These calculated values have been blurred a little, so none is exact.

Approximate r2SCAN meta-GGA predicts the binding energy of the solute-vacancy pair (positive when bound) for the Al–vacancy pair moving on the W sublattice in W to be 0.26 eV.
The approximate r2SCAN meta-GGA functional places the E_seg (from bulk Si) for the Br interstitial at the interface between Si0.5Ge0.5 and the Si(110) substrate (1.19×10¹⁴ atoms/cm²) (remark: another sort of site lies lower; the alloy is an ordered stand-in) at -0.24 eV.
Density functional theory with approximate HSE06 hybrid DFT puts the migration energy barrier along the [0 0 1] direction for Hf interstitial migration in rutile GeO2 (P4_2/mnm, 4+ charge state) (remark: In r2SCAN a form with the displaced host atom further from the guest, or the host further rearranged, lies up to 0.7 eV below the lowest compact form) at 2.06 eV.
According to approximate HSE06 hybrid DFT, the pairing energy (positive means attraction) for neutral pair from neutral constituents for La on Al's site next to Zr on Al's site in α-Al2O3 (R-3c) equals 0.29 eV.
Q: What is the approximate HSE06 hybrid DFT (-/2-) CTL below the CBM for Mg on C's site next to a vacancy of C in C (Fd-3m)? A: about 2.90 eV.
Entry for Al substituting for Ge in the film of an amorphous Ti0.50(Si,Ge)0.50 contact on Si0.5Ge0.5 (site 1, 5 Ti and 1 Ge neighbors, sample 13): approximate r2SCAN (VASP, unrelaxed, k points: 4) ΔSBH for electrons = about -0.03 eV.
The activation energy for diffusion for Ni migration by the vacancy mechanism in Ru (P63/mmc, hcp, on Ru's site, paired with a vacancy of Ru), according to approximate r2SCAN meta-GGA, is 4.67 eV.
